Values estimated by a neural network for real and hypothetical materials:

Calculations on Pd₆Zn in R-3m with ML-r2SCAN yield an avg. Im ε_inter for λ from 800 to 2500 nm of 45. With ML-r2SCAN, we obtain for CsTi₅Se₈ in C2/m an avg. Im ε_inter for λ from 800 to 2500 nm of 11. Calculations on BaZnBi4 in Pmma with ML-r2SCAN yield an avg. Im ε_inter for λ from 800 to 2500 nm of 38. Calculations on YCr₂As₃ in P6₃/mmc with ML-r²SCAN+rVV10 yield an avg. Im ε_inter for λ from 800 to 2500 nm of 19. Calculations on La₄AuSiTe₂ in P2/m with ML-r²SCAN+rVV10 yield an avg. Im ε_inter for λ from 800 to 2500 nm of 17. With ML-r2SCAN, we obtain for Zr8Zn3Ga2 in Cmmm an avg. Im ε_inter for λ from 800 to 2500 nm of 40. With ML-r2SCAN, we obtain for Y₃SnSe₂ in C2/c an avg. Im ε_inter for λ from 800 to 2500 nm of 8. With ML-r2SCAN, we obtain for Bi₂Sc₂C₃ in C2/m an avg. Im ε_inter for λ from 800 to 2500 nm of 18. Calculations on LaHf₅Ru₆ in Cmmm with ML-r2SCAN yield an avg. Im ε_inter for λ from 800 to 2500 nm of 27. Calculations on In₈As₇N in F-43m with ML-r2SCAN yield an avg. Im ε_inter for λ from 800 to 2500 nm of 3. With ML-r2SCAN, we obtain for LuIr₂Ge₂ in I4/mmm an avg. Im ε_inter for λ from 800 to 2500 nm of 22. Calculations on LaRh5P2 in Immm with ML-r2SCAN yield an avg. Im ε_inter for λ from 800 to 2500 nm of 35. Calculations on SrNiGe in P-6m2 with ML-r2SCAN yield an avg. Im ε_inter for λ from 800 to 2500 nm of 17. Calculations on Na₆Cd₄Ir₂Pt₂O₁₅ in C2/m with ML-r2SCAN yield an avg. Im ε_inter for λ from 800 to 2500 nm of 2. With ML-r2SCAN, we obtain for AgTi₄Se₈ in F-43m an avg. Im ε_inter for λ from 800 to 2500 nm of 11. With ML-r2SCAN, we obtain for La₂WN₃ in Immm an avg. Im ε_inter for λ from 800 to 2500 nm of 10. Calculations on Ti₃Ir₂Si₃ in P-62m with ML-r2SCAN yield an avg. Im ε_inter for λ from 800 to 2500 nm of 36. With ML-r2SCAN, we obtain for Ca₅Al₁₀Cu₆Au₉ in Cmmm an avg. Im ε_inter for λ from 800 to 2500 nm of 43. Calculations on Ba₄SrO₃Te₈ in R-3m with ML-r²SCAN+rVV10 yield an avg. Im ε_inter for λ from 800 to 2500 nm of 3. With ML-r2SCAN, we obtain for Ca2MnPt3Ge4 in P-4m2 an avg. Im ε_inter for λ from 800 to 2500 nm of 37. With ML-r²SCAN+rVV10, we obtain for BiTeO₄ in Cmmm an avg. Im ε_inter for λ from 800 to 2500 nm of 1. Calculations on PtPd₄As₃ in P4/mmm with ML-r2SCAN yield an avg. Im ε_inter for λ from 800 to 2500 nm of 41. Calculations on Ta₆Zn₆Co₃Mo₅ in P3m1 with ML-r2SCAN yield an avg. Im ε_inter for λ from 800 to 2500 nm of 48. Calculations on Sr₃Ag₂Bi in P4/mmm with ML-r2SCAN yield an avg. Im ε_inter for λ from 800 to 2500 nm of 18.